| formula | space group | system | theory | remark | result |
|---|---|---|---|---|---|
| IrGe on AlN(000-1) | - | - | ML-r2SCAN | - | interface energy 2.04 J/m² |
| Sc5Ca2SiSe6 | P3m1 | - | ML-r2SCAN | - | resistivity at 300 K 42.7 μΩ cm |
| Hf2TiS6 | C2/m | interstitial H | ML-DD-RSH-CAM | further charges may be stable | transition level above valence band (+1/0) 1.11 eV |
| FeCO3 | P21/c | - | ML-r2SCAN+U | without LO-TO splitting | highest zone-center phonon 1526 cm-1 |
| amorphous P17Ge28Te55 | - | - | ML-r2SCAN+rVV10 | a learned potential made the glass | formation energy 0.10 eV/atom |
| 2L-MoMgTeO6 | - | - | ML-r2SCAN+rVV10 | this method failed a lab check | work of separation 0.513 J/m² |
| Na2Tl2OI2 | I4/mmm | - | ML-r2SCAN+rVV10 | - | electron effective mass 0.39 m_e |
| amorphous Al68Lu32 | - | - | ML-r2SCAN | a learned potential made the glass; the modulus is about 15% above a fully relaxed glass's | Young's modulus 91 GPa |
| amorphous Co70Si12Ge18 | - | - | ML-r2SCAN | a learned potential made the glass | formation energy -0.03 eV/atom |
| Nb3Lu on amorphous Al2O3 | - | - | ML-r2SCAN | a learned potential made the glass; this method failed a lab check | effective work function 3.53 eV |
| CdPt on amorphous ZrO2 with 2 O/nm² between them | - | - | ML-r2SCAN | a learned potential made the glass | unrelaxed work of separation 2.38 J/m² |
| WTl3O3F3 | R3 | - | ML-r2SCAN+U | - | electron effective mass 1.63 m_e |
| InZn2AgS4 | I-42m | Sr dopant on an Ag site | ML-HSE06 | further charges may be stable | transition level above valence band (+1/0) 2.18 eV |
| Co2CaSi2 | I4/mmm | - | ML-r2SCAN | - | shear modulus 91 GPa |
| GaRuCu(10-11) slab | P-62m | - | ML-r2SCAN | - | surface energy 1.82 J/m2 |
| amorphous Al0.66Sr0.34O1.001N0.22 | - | - | ML-r2SCAN+rVV10 | a learned potential made the glass | density 3.61 g/cm³ |
| ZrY2LiON3 | R3m | - | ML-HSE06 | - | predicted band gap 2.43 eV |
| LaSr3O4 | P4/nmm | - | ML-r2SCAN | - | plasma frequency 3.03 eV |
| Mo10ZnScO16 | I212121 | - | ML-r2SCAN+U | - | formation energy -1.96 eV/atom |
| amorphous Si0.93Zr0.07O1.742N0.172 | - | - | ML-r2SCAN | a learned potential made the glass | static dielectric constant 4.66 |
| Mo2PbO4(100) slab | Fd-3m | - | ML-r2SCAN+U+rVV10 | - | ionization potential 4.20 eV |
| CuCrF8 | I4/m | - | ML-r2SCAN+U and HSE06 | - | static dielectric constant 6.48 |
| Cu2BaO3 | Pmmn | - | ML-r2SCAN | - | electron effective mass 3.0 m_e |
| lead thiohypodiphosphate | P21/c | - | ML-r2SCAN+rVV10 | - | electron effective mass 0.75 m_e |
| CuPd(110)/MgWO4(010) interface | - | - | ML-r2SCAN+rVV10 | this method failed a lab check | work of separation 0.79 J/m² |
| solid solution of chromium in copper at a temperature of 500 K | - | - | ML-r2SCAN | - | free energy of segregation to grain boundaries -0.31 eV |
| DyH2(110) [Fm-3m]/PbS(100) [Fm-3m] | - | - | ML-r2SCAN+rVV10 | this method failed a lab check | work of separation 1.37 J/m² |
| Mg4BeZn3P16O48 | P4/mmm | - | ML-r2SCAN | - | hole mass 4.4 m_e |
| Zr8YCaC3N7(113) slab | P2/m | - | an ML model of the study of adsorption in HSE06 (starting from r2SCAN's structures) | - | adsorption energy of H by HSE06 -0.30 eV |
| ZnPt5Cu2B2(100) slab | P4/mbm | - | ML-RPBE | - | adsorption energy of C by RPBE 2.80 eV |
| CuSn2P2Pd | Pnma | - | ML-r2SCAN | - | mean linear thermal expansion at 300 K 12.1 ppm/K |
| amorphous La42Sc39Si19 oxide | - | - | ML-r2SCAN | a learned potential made the glass | formation energy -3.47 eV/atom |